Al3Ge4P8Pt6 in P2/m by ML-DFT-r2SCAN => G-modulus 73 GPa
RhMgNi2O6 in R3 by ML-DFT-r2SCAN => G-modulus 86 GPa
Hf12Ba5N18 in P-31m by ML-DFT-r2SCAN => G-modulus 103 GPa
BeZnSbH in P3m1 by ML-DFT-r2SCAN => G-modulus 36.3 GPa
NiSb7C2 in P4/nmm by ML-r2SCAN+rVV10 => G-modulus 32.6 GPa
Ni3Co3K2Cs2S8 in I-4 by ML-DFT-r2SCAN => G-modulus 20.2 GPa
K2IrCl5·H2O in Pnma by ML-DFT-r2SCAN => G-modulus 7.8 GPa
Cu3Ge5NiAlSi2 in Pmn21 by ML-DFT-r2SCAN => G-modulus 46.0 GPa
Sb2In3N3TeI in R32 by ML-r2SCAN+rVV10 => G-modulus 17.9 GPa
Ge3Sn2O8 in R-3m by ML-DFT-r2SCAN => G-modulus 24.3 GPa
Ga2ZnCu3V8I5 in P321 by ML-DFT-r2SCAN => G-modulus 14.3 GPa
Zn2MgBaF8 in I-4 by ML-DFT-r2SCAN => G-modulus 12.5 GPa